Surrogate-model predictions for known or invented materials (not first-principles results)

According to ML-r²SCAN+rVV10, SiB0.689C0.533 glass (2.112 g/cm3) (remark: a learned potential made the glass; the potential biases the coordination) has a mean coordination number (MCN) of 4.0.
According to ML-r2SCAN meta-GGA, amorphous Fe49B31Zr20 (remark: a learned potential made the glass) has a mean coordination number (MCN) of 11.5.
At the ML-r2SCAN meta-GGA level, non-crystalline molybdenum-titanium-aluminum (72 at.% Mo, 17 at.% Ti and 11 at.% Al) (remark: a learned potential made the glass) shows a mean coordination number (MCN) of 12.8.
According to ML-r2SCAN meta-GGA, amorphous Co54B28Zr18 (remark: a learned potential made the glass) has a mean coordination number (MCN) of 11.6.
According to ML-r²SCAN+rVV10, non-crystalline Mo3La2 (2.884 g/cm3) (remark: a learned potential made the glass; the potential biases the coordination) has a mean coordination number (MCN) of 8.7.
At the ML-r2SCAN meta-GGA level, non-crystalline cobalt-iron-hafnium-zirconium (40 at.% Co, 37 at.% Fe, 19 at.% Hf and 4 at.% Zr) (remark: a learned potential made the glass) shows a mean coordination number (MCN) of 12.5.
At the ML-r²SCAN+rVV10 level, SiC3.5N1.75 glass (2.787 g/cm3) (remark: a learned potential made the glass; the potential biases the coordination) shows a mean coordination number (MCN) of 3.1.
At the ML-r²SCAN+rVV10 level, zirconium-molybdenum-carbon-hydrogen glass (35 at.% Zr, 13 at.% Mo, 25 at.% C and 27 at.% H, 1.783 g/cm3) (remark: a learned potential made the glass; the potential biases the coordination) shows a mean coordination number (MCN) of 6.5.
According to ML-r2SCAN meta-GGA, amorphous Ti53Zr33B14 (remark: a learned potential made the glass) has a mean coordination number (MCN) of 11.8.
At the ML-r²SCAN+rVV10 level, germanium-silicon-tellurium-selenium glass (28 at.% Ge, 19 at.% Si, 22 at.% Te and 31 at.% Se) (remark: a learned potential made the glass) shows a mean coordination number (MCN) of 2.9.
According to ML-r²SCAN+rVV10, BN:H glass (32 at.% B, 60 at.% N and 8 at.% H, 2.559 g/cm3) (remark: a learned potential made the glass; the potential biases the coordination) has a mean coordination number (MCN) of 3.1.
According to ML-r2SCAN meta-GGA, non-crystalline iron-cobalt-silicon-boron (50 at.% Fe, 17 at.% Co, 11 at.% Si and 22 at.% B) (remark: a learned potential made the glass) has a mean coordination number (MCN) of 12.0.